Surrogate-model predictions

sapphire (Al2O3), Cl-on-O substitution paired with a single W atom replacing Al at nearest-neighbour distance by ML-predicted HSE06 -> binding energy (attraction positive) for Cl_O(+1) + W_Al(+3) → Cl_O–W_Al(+4) -1.09 eV
cubic Y2O3 in Ia-3, single Zr atom replacing Y next to P occupying one Y site by estimated HSE06 (remark: shallow levels aren't counted) -> -1/-2 transition level relative to the CBM (downward) 0.64 eV
rutile SnO2 in P42/mnm, C occupying one O site paired with the Sn vacancy at nearest-neighbour distance by ML-predicted HSE06 (remark: shallow levels aren't counted) -> 0/-1 ionization level above the VBM 2.71 eV
zinc-blende InP, substitutional lithium on the indium sublattice next to a sulfur atom occupying a phosphorus site by estimated HSE06 (remark: shallow levels aren't counted) -> 0/-1 charge-state transition energy above the VBM 0.09 eV
β-Ga2O3, fluorine atom occupying an oxygen site paired with substitutional tantalum on the gallium sublattice by surrogate HSE06 -> binding energy (attraction positive) for F_O(+1) + Ta_Ga(+2) → F_O–Ta_Ga(+3) -1.01 eV
zinc-blende ZnS, Ag atom at an interstitial site in the +2 charge state by ML-HSE06 -> diffusion barrier 0.42 eV
diamond, W_int in the +1 charge state by ML-estimated r2SCAN -> migration barrier 2.8 eV
bixbyite Sc2O3, Se occupying one O site next to Al on the Sc sublattice by ML-predicted HSE06 -> complex binding energy, Al_Sc(0) + Se_O(+2) → Al_Sc–Se_O(+2) 1.15 eV
AlAs, Cu_i in charge state 0, zinc-blende by ML-predicted HSE06 -> migration energy 0.39 eV
monoclinic ZrO2 in P21/c, Ca substituting for Zr immediately neighbouring one W atom in place of a host Zr atom by surrogate HSE06 (remark: shallow levels aren't counted) -> ε(-2/-3) above the valence band maximum 5.19 eV
diamond cubic Si, complex of iron in place of one silicon atom and a Te_Si substitution by ML-predicted HSE06 (remark: shallow levels aren't counted) -> CBM-referenced depth of ε(+1/0) 0.2 eV
monoclinic HfO2, 1NN complex of substitutional W on the Hf site with the Cu interstitial by surrogate HSE06 (remark: shallow levels aren't counted) -> transition level for +3/+2 relative to the VBM 2.59 eV
beta-Si3N4 in P63/m, nearest-neighbor pair of P in place of one N atom and Hf substituting for Si by ML-predicted HSE06 (remark: shallow levels aren't counted) -> +1/0 thermodynamic level (from VBM) 1.24 eV
zinc-blende GaP, Te_P-K_i complex by ML-estimated HSE06 -> binding energy of the complex formed via Te_P(+1) + K_i(+1) → Te_P–K_i(+2) -0.34 eV
alpha-quartz GeO2, Ti_Ge substitutional defect next to one N atom in place of a host O atom by ML-estimated HSE06 (remark: shallow levels aren't counted) -> +2/+1 level relative to the VBM 1.44 eV
ZnO in P63mc, Ti_i in charge state +4, wurtzite by ML-predicted r2SCAN -> activation energy for migration 1.44 eV
zinc-blende GaAs, Y occupying one Ga site and a single H interstitial side by side by ML-predicted HSE06 -> binding energy (positive if they attract) (between neutral defects) 0.3 eV
germanium, Bi occupying one Ge site next to an extra Li atom between lattice sites by estimated HSE06 (remark: shallow levels aren't counted) -> +2/0 level relative to the VBM 0.58 eV
4H-SiC, Sc replacing a C atom beside an Al atom occupying a Si site by ML-HSE06 -> binding energy (positive if they attract) (Al_Si(-1) + Sc_C(-1) → Al_Si–Sc_C(-2)) -0.77 eV
SiO2 in P3221, -2 state of diffusing C interstitials, α-quartz by ML-r2SCAN -> long-range migration barrier 1.72 eV
wurtzite GaN, Ni on Ga's site next to Sn on Ga's site by ML-estimated HSE06 -> binding energy of the +1 complex 0 eV
HfZrO4 in Pc, 1NN complex of F substituting for O with one Cu atom in place of a host Hf atom, an ordered alloy by ML-HSE06 -> binding energy (attraction positive) for Cu_Hf(-3) + F_O(-1) → Cu_Hf–F_O(-4) 0.67 eV
InGaZnO4, He interstitial with charge +2, ordered crystalline by ML-predicted HSE06 -> migration enthalpy 1.27 eV
zinc-blende ZnTe, 1NN complex of As at a site normally held by Zn with Be at a site normally held by Zn by estimated HSE06 (remark: shallow levels aren't counted) -> +1/0 level, VBM-referenced 1.09 eV
orthorhombic Si2N2O, nearest-neighbor pair of an O vacancy and substitutional Sn on the Si sublattice by ML-HSE06 (remark: shallow levels aren't counted) -> +2/0 level below the conduction band minimum 5.64 eV
cubic CaF2, Na_Ca-Mn_i pair by ML-predicted HSE06 -> complex binding energy for total charge +2 1.97 eV
2H-MoS2, As at a site normally held by S paired with the Fe_Mo substitutional defect at nearest-neighbour distance by ML-estimated HSE06 (remark: shallow levels aren't counted) -> +1/0 level relative to the VBM 0.03 eV
zircon, ZrSiO4, mobile interstitial Ca, q = +2 by ML-HSE06 -> migration barrier 0.25 eV
2H-AlN, indium in place of one aluminum atom next to an extra, interstitial carbon atom by ML-HSE06 (remark: shallow levels aren't counted) -> position of the -1/-2 level above the VBM 3.87 eV
BeO, Sb_i with charge 0, wurtzite by surrogate r2SCAN -> migration energy 0.97 eV